Surrogate-model predictions

Compound; Space group; Case; Theory; Remark; Result
rhombohedral perovskite AlLaO3; -; defect pair of C replacing La and Sr replacing Al; ML-estimated HSE; shallow levels aren't counted; trap level Et − Ev (4−/5−) 5.11 eV
hexagonal La2O3; -; defect pair of Hf replacing La and a Be interstitial defect; estimated HSE; shallow levels aren't counted; trap level Et − Ev (+/−) 4.9 eV
HfZrO4; Pc; Ge on Zr's site next to Y on Zr's site, an ordered alloy; ML-HSE; shallow levels aren't counted; trap level Et − Ev (0/−) 0.88 eV
β-Si3N4; P63/m, #176; defect pair of Al replacing Si and Zn replacing Si; ML-predicted HSE; -; pair binding energy for Al_Si^- + Zn_Si^0 → (Al_Si–Zn_Si)^- (positive = bound) 0.36 eV
monoclinic Ga2O3; -; defect pair of B replacing Ga and C replacing O; estimated HSE; shallow levels aren't counted; trap level Et − Ev (−/2−) 3.99 eV
ferroelectric orthorhombic HfO2; -; defect pair of Si replacing O and Y replacing Hf; estimated HSE; shallow levels aren't counted; trap level Et − Ev (−/2−) 3.64 eV
GaP; F-43m; I migration by the interstitial mechanism, zinc-blende, charge +1; ML-HSE; -; migration barrier 1.28 eV
wurtzite BeO; P63mc, #186; defect pair of Ca replacing Be and Ta replacing Be; surrogate HSE; -; pair binding energy for Ca_Be^0 + Ta_Be^2- + e⁻ → (Ca_Be–Ta_Be)^3- (positive = bound) 0.88 eV